Compound; Space group; Case; Method; Result
RaCoTaO5; C2/c; -; ML-r2SCAN+U; d ln μ/d ln V of the magnetic moment μ 0.03
Hf2ZnIn3; P63/mmc; -; ML-r2SCAN; Fermi-level density of states 0.402 per eV per atom
cubic Bi2In3S2; I213, #199; -; ML-r2SCAN; ε_2^inter(1.5 eV) 14.2
Ba2PbGe2O6(SO4); Pnma; -; ML-r2SCAN+SOC; SOC-induced valence-band spin splitting 0.00 meV
rhombohedral Bi6SO12; R-3, #148; T/K = 300; ML-r2SCAN; frequency below which phonons contribute 50% of κ_L 35.4 cm^-1
hexagonal TlInS2(0001) on top of monoclinic LuNbO4(110); -; -; ML-r2SCAN+rVV10; interfacial dipole shift 0.17 eV
cubic VLiRb2O4; F-43m, #216; -; ML-r2SCAN+U; estimated volume deformation potential of the minimum direct band gap -1.32 eV
rhombohedral Ga6V2Na2Ba3O18; R3m, #160; -; ML-r2SCAN; maximum longitudinal g coefficient 76 mV m/N
rhombohedral Au4Al3Sc; R-3m, #166; -; ML-r2SCAN; average interband ε₂ between 800 and 2500 nm 47.8
Mg6Mn3Co; C2/m; -; ML-r2SCAN; ε_2^inter(3 eV) 11.7
rhombohedral Zr4CoLiO8; R3m, #160; -; ML-r2SCAN; average volume per atom 12.4 A^3/atom
Mg6NiFeS8; Pmmm; -; ML-r2SCAN+U; valence-band density-of-states effective mass 7.0 m_0